Estimated by a model fitted to DFT

With surrogate r2SCAN+rVV10, we obtain for Fm-3m Co(111) on P63/mmc TiSe(10-10) an ideal work of separation of 2.6 J m⁻².